# ML estimates for possibly hypothetical materials (not first-principles results)

a-Nb0.6Si0.4O2.3 deposited on 4H-SiC | ML-r²SCAN with hybrid band edges (remark: a learned potential made the glass; this method failed a lab check) | conduction band offset (Nb0.6Si0.4O2.3 relative to 4H-SiC): 0.26 eV
a-P0.9Y0.1O2.4 deposited on Si | ML-r²SCAN with hybrid band edges (remark: a learned potential made the glass; this method failed a lab check) | conduction band offset (P0.9Y0.1O2.4 relative to Si): 4.00 eV
a-Mg0.7N0.3O1.45 deposited on 4H-SiC | ML-r²SCAN with hybrid band edges (remark: a learned potential made the glass; this method failed a lab check) | conduction band offset (Mg0.7N0.3O1.45 relative to 4H-SiC): 0.56 eV
a-Y0.6Ta0.4O1.9 deposited on 1L MoSe2 | ML-r²SCAN with hybrid band edges (remark: a learned potential made the glass; this method failed a lab check) | conduction band offset (Y0.6Ta0.4O1.9 relative to MoSe2): 2.14 eV
amorphous Nd0.8Sc0.2O1.5 on SiGe3 | ML-r²SCAN with hybrid band edges (remark: a learned potential made the glass; this method failed a lab check; 4f levels left out) | conduction band offset (Nd0.8Sc0.2O1.5 relative to SiGe3): 2.33 eV
a-Ca0.8Hf0.2O1.2 deposited on Si | ML-r²SCAN with hybrid band edges (remark: a learned potential made the glass; this method failed a lab check) | conduction band offset (Ca0.8Hf0.2O1.2 relative to Si): 1.27 eV
amorphous La0.7Ba0.3O1.35 on 4H-SiC | ML-r²SCAN with hybrid band edges (remark: a learned potential made the glass; this method failed a lab check) | conduction band offset (La0.7Ba0.3O1.35 relative to 4H-SiC): -0.19 eV
a-Ga0.9Hf0.1O1.13N0.28 deposited on 3C-SiC | ML-r²SCAN with hybrid band edges (remark: a learned potential made the glass; this method failed a lab check) | conduction band offset (Ga0.9Hf0.1O1.13N0.28 relative to 3C-SiC): 0.10 eV
a-Ga0.7Zr0.3O1.65 deposited on 4H-SiC | ML-r²SCAN with hybrid band edges (remark: a learned potential made the glass; this method failed a lab check) | conduction band offset (Ga0.7Zr0.3O1.65 relative to 4H-SiC): -0.29 eV
a-Sc0.9Nd0.1O1.29N0.14 deposited on 1L WSe2 | ML-r²SCAN with hybrid band edges (remark: a learned potential made the glass; this method failed a lab check; 4f levels left out) | conduction band offset (Sc0.9Nd0.1O1.29N0.14 relative to WSe2): 2.26 eV
amorphous Y0.8Dy0.2O1.5 on monolayer MoTe2 | ML-r²SCAN with hybrid band edges (remark: a learned potential made the glass; this method failed a lab check; 4f levels left out) | conduction band offset (Y0.8Dy0.2O1.5 relative to MoTe2): 2.79 eV
a-InLaO3 deposited on 1L WS2 | ML-r²SCAN with hybrid band edges (remark: a learned potential made the glass; this method failed a lab check) | conduction band offset (InLaO3 relative to WS2): 1.42 eV
a-In0.8Ta0.2O1.7 deposited on Ge7Sn | ML-r²SCAN with hybrid band edges (remark: a learned potential made the glass; this method failed a lab check) | conduction band offset (In0.8Ta0.2O1.7 relative to Ge7Sn): 0.44 eV
amorphous Dy2Si2O7 on monolayer MoSe2 | ML-r²SCAN with hybrid band edges (remark: a learned potential made the glass; this method failed a lab check; 4f levels left out) | conduction band offset (Dy2Si2O7 relative to MoSe2): 2.52 eV
amorphous HfCaO3 on monolayer WS2 | ML-r²SCAN with hybrid band edges (remark: a learned potential made the glass; this method failed a lab check) | conduction band offset (HfCaO3 relative to WS2): 3.03 eV
amorphous Hf2Y2O7 on 4H-SiC | ML-r²SCAN with hybrid band edges (remark: a learned potential made the glass; this method failed a lab check) | conduction band offset (Hf2Y2O7 relative to 4H-SiC): 0.49 eV
a-Al0.9P0.1O1.6 deposited on 4H-SiC | ML-r²SCAN with hybrid band edges (remark: a learned potential made the glass; this method failed a lab check) | conduction band offset (Al0.9P0.1O1.6 relative to 4H-SiC): 1.34 eV
a-Si0.6Ti0.4O2 deposited on 4H-SiC | ML-r²SCAN with hybrid band edges (remark: a learned potential made the glass; this method failed a lab check) | conduction band offset (Si0.6Ti0.4O2 relative to 4H-SiC): 0.88 eV
a-Pr0.9Hf0.1O1.55 deposited on GaN | ML-r²SCAN with hybrid band edges (remark: a learned potential made the glass; this method failed a lab check; 4f levels left out) | conduction band offset (Pr0.9Hf0.1O1.55 relative to GaN): 1.51 eV
a-Al0.7Ca0.3O1.35 deposited on 4H-SiC | ML-r²SCAN with hybrid band edges (remark: a learned potential made the glass; this method failed a lab check) | conduction band offset (Al0.7Ca0.3O1.35 relative to 4H-SiC): 0.78 eV
amorphous PrNbO4 on monolayer MoS2 | ML-r²SCAN with hybrid band edges (remark: a learned potential made the glass; this method failed a lab check; 4f levels left out) | conduction band offset (PrNbO4 relative to MoS2): 2.20 eV
a-La0.7In0.3O1.5 deposited on GaN | ML-r²SCAN with hybrid band edges (remark: a learned potential made the glass; this method failed a lab check) | conduction band offset (La0.7In0.3O1.5 relative to GaN): 0.48 eV
a-Y0.8Si0.2O1.37N0.15 deposited on 4H-SiC | ML-r²SCAN with hybrid band edges (remark: a learned potential made the glass; this method failed a lab check) | conduction band offset (Y0.8Si0.2O1.37N0.15 relative to 4H-SiC): 0.63 eV
a-Al0.5Si0.5S0.39N0.91 deposited on GaN | ML-r²SCAN with hybrid band edges (remark: a learned potential made the glass; this method failed a lab check) | conduction band offset (Al0.5Si0.5S0.39N0.91 relative to GaN): 1.90 eV